Note: every value here is a machine-learned estimate of the named method's result; none was calculated or measured. Some random noise has been added.

As for Zn occupying one Si site at the boundary between SiGe(001) and a film of TiSi (remark: an idealized interface), the best-site segregation energy (interface minus semiconductor interior) with ML-estimated r2SCAN comes out at -1.84 eV.
ML-estimated r2SCAN | Au at an interstitial site placed at the Ni2Ge-on-Ge(110) interface (remark: an idealized interface) | best-site segregation energy | -2.3 eV
In the ML-estimated r2SCAN description of interstitial Mn at an interface site in the SrSi/Ge(001) stack (remark: an idealized interface), the bulk-to-interface transfer energy (dopant energy at the best interface site minus that in the semiconductor) is -2.1 eV.
Within ML-estimated r2SCAN, the segregation energy (minimum dopant energy over interface sites minus its energy within the semiconductor) for a substitutional Te atom at the boundary between Si(001) and a film of HfGe2 (remark: an idealized interface) comes to about -1.9 eV.
If ML-estimated r2SCAN is used for a substitutional In atom at the IrO2/Si(111) interface (remark: an idealized interface), the resulting segregation energy (negative when the best interface site is more stable than a site inside the semiconductor) is -2.3 eV.
Within the ML-estimated r2SCAN approximation, the interfacial dopant segregation energy for one P atom in place of a host Si atom at an interface site in the NbAu2/Si(111) stack (remark: an idealized interface) takes the value -0.8 eV.
We consider an interstitial Ni atom where RhGe meets Si(001) (remark: an idealized interface), for which the ML-estimated r2SCAN best-site segregation energy (interface minus semiconductor interior) is -1.1 eV.
Turning to one F atom in an interstitial position at the boundary between Ge(001) and a film of PtAl2 (remark: an idealized interface), the ML-estimated r2SCAN segregation energy (minimum dopant energy over interface sites minus its energy within the semiconductor) amounts to -0.3 eV.
The ML-estimated r2SCAN dopant segregation energy for a substitutional Be atom at the interface that Si(001) forms with ScP (relaxed from COD 2310238) (remark: an idealized interface) is -2.08 eV.
